Machine-learning estimates, not calculations

estimated r2SCAN run on ZnSe in F-43m, Zr migration by the interstitial mechanism, zinc-blende, charge +4 finished: migration barrier = 1.73 eV
ML-estimated r2SCAN run on cadmium telluride, C interstitial migration, 2+ charge state finished: migration barrier = 0.75 eV
ML-r2SCAN run on lanthana in P-3m1, vanadium interstitial migration, hexagonal, 3+ charge state finished: migration barrier = 1.58 eV